Within ML-r²SCAN+rVV10 with HSE06 band edges, the Cl_O defect in Sn2O3 (space group R-3) (at the allowed chemical potentials that minimize its formation energy) (remark: further charges may be stable) is found to have a midgap formation energy of 1.6 eV.
amorphous Si–Al–Zr–O–N (22.2 at.% Si, 12.3 at.% Al, 3.8 at.% Zr, 43.8 at.% O and 17.9 at.% N) was studied in ML-r2SCAN meta-GGA (remark: a learned potential made the glass), where its static k value equals 8.
Ba6LuV3In4Se3O18 (space group P-1) was studied in ML-HSE06 hybrid DFT, where its formation energy per atom equals -2.4 eV atom⁻¹.
A dilute Cr solute in P (space group R-3m) was studied in ML-r²SCAN+rVV10, where its heat of solution with respect to the pure elemental solute equals 0.0 eV.
Within ML-r2SCAN meta-GGA, CrMn4Co10Ge5 (space group R-3m) is found to have an ω_p of 3.3 eV.
Within ML-r²SCANh, RuBi3Ge5S14(AsS4) (space group P1) is found to have a formation energy per atom of -0.4 eV atom⁻¹.
Within ML-r²SCAN on a learned potential's paths, osmium diffusion via vacancies in CsRbOsO4 (space group I-4) (ion charge: 2, path: the easiest) is found to have a migration barrier of 1.7 eV.
Within ML-r2SCAN meta-GGA, WTi on amorphous ZrO2 (remark: a learned potential made the glass) is found to have a rigid work of separation of 4.1 J/m².
Within ML-r2SCAN meta-GGA, Ca3Cd3Bi4O14 (space group Cm) is found to have a formation energy per atom of -1.7 eV atom⁻¹.
Within ML-r²SCAN, quasi-harmonic to first order, Pt2HfS6 (space group Pnnm) is found to have a mean linear thermal expansion coefficient at 300 K from r2SCAN of 8 ×10⁻⁶ K⁻¹.
1L-BiOI/HfN (100) was studied in ML-r²SCAN+rVV10, where its unrelaxed W_sep equals 1.0 J/m².
Within ML-r²SCAN+rVV10, B14H18Sm2O (space group P-1) is found to have an electron effective mass of 3 m₀.